ML estimates for real and hypothetical materials (not simulated directly)

formula, theory, remark, Young's modulus [GPa]
a-(HfO2)0.56(SrO)0.44, ML-r2SCAN+rVV10, a learned potential made the glass, 90
a-Si40C30H17N13 (density 2.018 g/cm³), ML-r2SCAN+rVV10, a learned potential made the glass, 120
a-(SnO2)0.7(ZnO)0.17(GeO2)0.07(SiO2)0.06, ML-r2SCAN+rVV10, a learned potential made the glass, 116
a-Ge38Sb13Se49 (at.%), ML-r2SCAN+rVV10, a learned potential made the glass, 27.7
amorphous H56P25Fe13C6 at 2.335 g/cm³, ML-r2SCAN+rVV10, a learned potential made the glass, 138
amorphous Ge23Sb14Te63, ML-r2SCAN+rVV10, a learned potential made the glass, 22.2
a-(B2O3)0.444(In2O3)0.265(GeO2)0.291, ML-r2SCAN+rVV10, a learned potential made the glass, 69
a-(B2O3)0.562(SiO2)0.438, ML-r2SCAN+rVV10, a learned potential made the glass, 32.0
a-Sb39Se46S15 (at.%), ML-r2SCAN+rVV10, a learned potential made the glass, 19.0
"a-Si21B57N22 (at.%, density 3.055 g/cm³)", ML-r2SCAN+rVV10, a learned potential made the glass, 360
a-Sr5Ge45As11S39 (at.%), ML-r2SCAN+rVV10, a learned potential made the glass, 40.5
amorphous Fe38Ir27Ta14B21 alloy (at.%), ML-DFT-r2SCAN, a learned potential made the glass; the modulus is about 15% above a fully relaxed glass's, 173
amorphous Mo58Ti19Nb11B12 alloy (at.%), ML-DFT-r2SCAN, a learned potential made the glass; the modulus is about 15% above a fully relaxed glass's, 154
a-(ZrO2)0.98(Al2O3)0.02, ML-r2SCAN+rVV10, a learned potential made the glass, 141
a-(SiO2)0.79(CaO)0.15(MgO)0.06, ML-r2SCAN+rVV10, a learned potential made the glass, 68
a-(In2O3)0.626(WO3)0.211(MgO)0.163, ML-r2SCAN+rVV10, a learned potential made the glass, 99
a-(SiO2)0.49(MgO)0.469(Li2O)0.042, ML-r2SCAN+rVV10, a learned potential made the glass, 93
a-(GeO2)0.611(Ta2O5)0.215(Al2O3)0.174, ML-r2SCAN+rVV10, a learned potential made the glass, 75
a-Si7Se93 (at.%), ML-r2SCAN+rVV10, a learned potential made the glass, 11.4
a-(HfO2)0.456(GeO2)0.374(La2O3)0.17, ML-r2SCAN+rVV10, a learned potential made the glass, 97
amorphous Ta46Hf23Ge16Nb15 oxide, ML-r2SCAN+rVV10, a learned potential made the glass, 90
amorphous As73Ge27 oxide, ML-r2SCAN+rVV10, a learned potential made the glass, 45.4
amorphous Ni78Hf15Al7 alloy (at.%), ML-DFT-r2SCAN, a learned potential made the glass; the modulus is about 15% above a fully relaxed glass's, 124
amorphous Fe40Co29B31 alloy (at.%), ML-DFT-r2SCAN, a learned potential made the glass; the modulus is about 15% above a fully relaxed glass's, 206